Approximate values from a learned model for known or invented materials (not simulated directly)

In0.0625Ga0.9375As/AlAs0.625P0.0625Sb0.3125 on Zn0.6875Mg0.3125Se(001) / ML-HSE06+SOC (remark: this method failed a lab check) / CBO (AlAs$_{0.625}$P$_{0.0625}$Sb$_{0.3125}$ relative to In$_{0.0625}$Ga$_{0.9375}$As) 0.31 eV
GaPSb (Sb fraction 0.25)/HgZnSe (Hg fraction 0.125) heterostructure grown on InP(001) / ML-HSE06+SOC (remark: this method failed a lab check) / CBO (Hg$_{0.125}$Zn$_{0.875}$Se relative to GaP$_{0.75}$Sb$_{0.25}$) -0.19 eV